Estimated by a model fitted to DFT

W(110) (Pm-3n)/NbSb2(20-1) (C2/m)
functional: ML-estimated r²SCAN+rVV10
work per unit area to separate the interface into two free surfaces: 3.4 J/m²

Ti3AlC(110) (Pm-3m)/SrAgP(10-10) (P6_3/mmc)
functional: ML-estimated r²SCAN+rVV10
remark: this method failed a lab check: work of separation
work per unit area to separate the interface into two free surfaces: 2.2 J/m²

TiGe2(111) (Fddd)/SiO2(110) (I-42d)
functional: ML-estimated r²SCAN+rVV10
remark: this method failed a lab check: work of separation
work per unit area to separate the interface into two free surfaces: 1.4 J/m²

Ir3Si(001) (I4/mcm)/Ba3GeO(010) (Pnma)
functional: ML-estimated r²SCAN+rVV10
remark: this method failed a lab check: work of separation
work per unit area to separate the interface into two free surfaces: 1.7 J/m²

Mo-ended Mo3Si(001) (A15 type)/Ca(001) interface
functional: ML-estimated r²SCAN+rVV10
remark: this method has passed no lab check, and failed one on pairs that react
reversible work per unit area to separate the interface into two free surfaces: 2.1 J/m²

SnF3(111) (Fm-3m)/CsAgO(100) (I4/m)
functional: ML-estimated r²SCAN+rVV10
work per unit area to separate the interface into two free surfaces: 1.1 J/m²

TiSe2(0001) (P-3m1)/Zr(10-11) (P6_3/mmc)
functional: ML-estimated r²SCAN+rVV10
work per unit area to separate the interface into two free surfaces: 2.8 J/m²

NiSi(011) (MnP type)/Y(0001) interface
functional: ML-estimated r²SCAN+rVV10
remark: this method has passed no lab check, and failed one on pairs that react
reversible work per unit area to separate the interface into two free surfaces: 3.5 J/m²

R-3m PtCoO2(0001) on I4/mmm Na2HgO2(001)
functional: ML-estimated r²SCAN+rVV10
remark: this method failed a lab check: work of separation
work per unit area to separate the interface into two free surfaces: 1.2 J/m²

CsAu(110) (Pm-3m)/GdAlO3(100) (Pnma)
functional: ML-estimated r²SCAN+rVV10
work per unit area to separate the interface into two free surfaces: 0.4 J/m²

F-43m BAs(111)A on R-3 CrGeTe3(0001)
functional: ML-estimated r²SCAN+rVV10
work per unit area to separate the interface into two free surfaces: 0.5 J/m²

Ce(001) on Mo2N(100) (anti-anatase structure)
functional: ML-estimated r²SCAN+rVV10
remark: this method has passed no lab check, and failed one on pairs that react
reversible work per unit area to separate the interface into two free surfaces: 3.2 J/m²

Fm-3m Co(100) on P4132 Nb3Al2C(100)
functional: ML-estimated r²SCAN+rVV10
work per unit area to separate the interface into two free surfaces: 4.2 J/m²

Zr3Ge(100) (P4_2/n)/Gd2BiO2(001) (I4/mmm)
functional: ML-estimated r²SCAN+rVV10
work per unit area to separate the interface into two free surfaces: 3 J/m²

Cmcm CaSO4(010) on Fm-3m PbSe(100)
functional: ML-estimated r²SCAN+rVV10
work per unit area to separate the interface into two free surfaces: 0.3 J/m²

Pnnm Pd2B(110) on P4/mcc TaTe4(100)
functional: ML-estimated r²SCAN+rVV10
work per unit area to separate the interface into two free surfaces: 1.2 J/m²

P42/mnm V8N(110) on F-43m CuI(110)
functional: ML-estimated r²SCAN+rVV10
remark: this method failed a lab check: work of separation
work per unit area to separate the interface into two free surfaces: 2.1 J/m²

Sm2O2S(01-11) (P-3m1)/GeF2(100) (P2_12_12_1)
functional: ML-estimated r²SCAN+rVV10
work per unit area to separate the interface into two free surfaces: 0.8 J/m²

Ta(110) on Mo2N(101) (anti-anatase structure)
functional: ML-estimated r²SCAN+rVV10
remark: this method has passed no lab check, and failed one on pairs that react
reversible work per unit area to separate the interface into two free surfaces: 4.9 J/m²

IrO2(110) (P4_2/mnm)/ZrMo2(111) (Fd-3m)
functional: ML-estimated r²SCAN+rVV10
work per unit area to separate the interface into two free surfaces: 5.1 J/m²

P-3m1 TiTe2(0001) on P63/mcm Hf5Si3(0001)
functional: ML-estimated r²SCAN+rVV10
work per unit area to separate the interface into two free surfaces: 1.9 J/m²

Pn-3m SiC2N4(110) on Fm-3m CdF2(111)
functional: ML-estimated r²SCAN+rVV10
work per unit area to separate the interface into two free surfaces: 0.2 J/m²

Nb2O5(100) (C2/c)/Al4C3(0001) (R-3m)
functional: ML-estimated r²SCAN+rVV10
work per unit area to separate the interface into two free surfaces: 1.3 J/m²

InSe(0001) (P-6m2)/AgCuS(100) (Cmcm)
functional: ML-estimated r²SCAN+rVV10
work per unit area to separate the interface into two free surfaces: 0.2 J/m²